formula; symmetry; functional; result
LiSbUO6; P321; ML-r²SCAN; optical dielectric constant calculated with r2SCAN 4.42
diamond (111) contacted by PtGe2; -; ML-r²SCAN; interface energy E_int 3.51 J/m²